Output of a DFT surrogate for materials that may not exist

## a-Nb₀.₈B₀.₂O₂.₃/Si₃Ge stack
ML-r2SCAN with hybrid band edges results
remark: a learned potential made the glass; this method failed a lab check
conduction band offset ΔEc (positive if lower in Si₃Ge): 0.36 eV

## dicalcium silicate (Pbcm, #57)
ML-r²SCAN results
remark: without LO-TO splitting
highest Γ-point phonon frequency: 983 cm^-1

## W₃ZrN₈ (P1, #1), N vacancy diffusion, ion charge: -2, path: the easiest
ML-r2SCAN on a learned potential's paths results
diffusion barrier: 1.25 eV

## amorphous Tm0.7La0.3O1.29As0.14 on GaN
ML-r2SCAN with hybrid band edges results
remark: a learned potential made the glass; this method failed a lab check; 4f levels left out
conduction band offset ΔEc (positive if lower in GaN): 1.35 eV

## Au(001) on TiAl-ended Ti3AlN(001) (antiperovskite structure)
ML-r2SCAN+rVV10 results
remark: this method failed a lab check
interface separation energy: 3.54 J/m^2

## Mg4ZnGa (P4/mmm)
ML-r²SCAN results
bulk resistivity at room temperature: 9.8 uOhm cm

## Mg₃(InO₃)₂ (Pnnm, #58), V_{O} center
ML-HSE results
remark: further charges may be stable
ε(0/-) − Ev: 3.92 eV

## Zr₀.₆₃Ta₀.₃₇O₂.₁₈₅ glass
ML-r²SCAN results
remark: a learned potential made the glass
static dielectric constant: 22.2

## LiSe₂ (Pa-3, #205)
ML-r²SCAN results
heat of formation: -0.68 eV per atom

## Sr2SeO5 (P1)
ML-r²SCAN results
low-frequency dielectric constant: 8.8

## Si₇GeO₁₆ (P2₁/c, #14), O vacancy diffusion, ion charge: -2, path: the easiest
ML-r2SCAN on a learned potential's paths results
diffusion barrier: 1.41 eV

## Li₂Mg₂FeGe₂W (P6/mmm, #191)
ML-r²SCAN results
remark: without LO-TO splitting
highest Γ-point phonon frequency: 437 cm^-1

## Sr₄AgGe (P4/mmm, #123)
ML-r²SCAN results
heat of formation: -0.33 eV per atom

## C8H20AlNO (P-1)
ML-r²SCAN results
r2SCAN high-frequency relative permittivity: 2.33

## TlNbSe3 (P212121)
ML-r2SCAN+rVV10 results
effective mass of electrons: 0.80 m₀

## crystalline W3Si on amorphous ZrO2
ML-r²SCAN results
remark: a learned potential made the glass; this method failed a lab check
WF_eff: 4.05 eV